{"compound": "CoFe4Nb2Zr", "space_group": "No. 160", "method": "ML-r2SCAN meta-GGA", "mean sound speed [km/s]": 3.40}
{"compound": "BeF4Mn", "space_group": "No. 15", "method": "ML-r²SCAN+U", "mean sound speed [km/s]": 3.30}